formula, functional, remark, formation energy [eV/atom]
Ge0.32As0.29Se0.39 glass, ML-r2SCAN+rVV10, a learned potential made the glass, -0.1